According to ML-r2SCAN+rVV10, BaSrMgRh (R3m) has a plasma frequency of 2.71 eV.